Rough figures, taken from calculations and perturbed at random.

Approximate hybrid DFT (HSE06) bulk-to-interface segregation energy ΔE_seg (In0.25Ga0.75N bulk reference) for oxygen substituted for nitrogen at the interface of In0.25Ga0.75N grown on GaN(0001) (2.85×10¹⁴ per cm²): 0.1 eV.
We consider tellurium substituted for nitrogen at the interface of AlN grown on GaN(0001) (2.85×10¹⁴ per cm²), for which the approximate DFT (r2SCAN) bulk-to-interface segregation energy ΔE_seg (GaN bulk reference) is -0.01 eV.
System: Si in place of Al or Ga at the interface of Al0.25Ga0.75N on GaN(0001) (0.95×10¹⁴ per cm²); functional: approximate DFT (r2SCAN); bulk-to-interface segregation energy ΔE_seg (Al0.25Ga0.75N bulk reference): about -0.03 eV.
For reference, the approximate DFT (r2SCAN) bulk-to-interface segregation energy ΔE_seg (GaN bulk reference) for oxygen substituted for nitrogen at the interface of In0.25Ga0.75N grown on GaN(0001) (0.95×10¹⁴ per cm²) is -0.5 eV.
In this work, the bulk-to-interface segregation energy ΔE_seg (In0.5Ga0.5P bulk reference) for the Ge-for-Ga or Ge-for-In substitution at the heterointerface of In0.5Ga0.5P on (001)-oriented GaAs (0.78×10¹⁴ per cm²) at the approximate DFT (r2SCAN) level is about -0.18 eV.
The approximate DFT (r2SCAN) E(impurity at interface) − E(impurity in bulk Si) for the Cl interstitial at the interface between Si0.75Ge0.25 and the Si(001) substrate (1.69×10¹⁴ per cm²) (remark: the alloy is an ordered stand-in) is -0.1 eV.
